{"formula": "rhombohedral AuVSe2O8", "sg": "No. 148", "xc": "ML-r²SCAN+U and HSE06", "εs": 14.5}
{"formula": "triclinic KBiBr3O10H", "sg": "No. 2", "xc": "ML-r²SCANh", "εs": 9.3}
{"formula": "RbHoMo2O8", "sg": "C2/c", "xc": "ML-r²SCAN", "εs": 11.7}
{"formula": "tetragonal Rh4Hf3Sb4", "sg": "No. 121", "xc": "ML-r²SCAN", "εs": 20.4}